Estimates, from a fitted model

For each compound: ML-estimated band gap E_g [eV]; ML-estimated volume per atom [Å³]; ML-estimated total thermal conductivity [W/(m K)]; ML-estimated elastic modulus [gigapascals]
Sr7.2063Ba0.8007Ge2.043Bi7.949Se24 | 0.75 28.6 0.43 51
Ir<sub>0.1</sub>Ru<sub>0.9</sub>Se<sub>2</sub> | 0.79 17.50 7.1 224
Li<sub>6</sub>ZnSe<sub>4</sub> | 3.47 18.70 3.2 62
Cd3PS4Br | 2.74 23.6 0.9 42.8
YCuSO | 2.99 15.36 2.5 119
Na<sub>2</sub>Ga<sub>2</sub>GeSe<sub>6</sub> | 2.57 26.4 1.0 31.1
GaAs<sub>0.98</sub>Bi<sub>0.02</sub> | 1.22 22.8 20 109
Hg0.8Zn0.2Se | 0.40 27.2 0.9 44.3
Na<sub>2</sub>Ga<sub>2</sub>SiS<sub>6</sub> | 3.64 22.7 1.4 38.1
Ba<sub>2</sub>CaB<sub>0.12</sub>Fe<sub>5.88</sub>O<sub>12</sub> | 2.53 14.16 3.5 99
Ba<sub>3</sub>Dy<sub>2</sub>Sb<sub>4</sub>Se<sub>16</sub> | 1.27 28.7 0.51 40.8
Ba2WS5 (space group Pnma) | 2.26 25.8 1.1 51
Mg<sub>2</sub>Ge<sub>0.99</sub>Si<sub>0.01</sub>Se<sub>4</sub> | 2.05 23.8 1.4 62
monoclinic AlVS<sub>2</sub>O<sub>8</sub> (space group P2<sub>1</sub>/c, #14) | 2.83 12.40 3.0 69
Na<sub>2</sub>Cd<sub>3</sub>Te<sub>4</sub> | 1.97 31.4 0.68 27.3
H<sub>4</sub>SnMo<sub>2</sub>O<sub>10</sub> | 3.58 12.05 1.9 48.1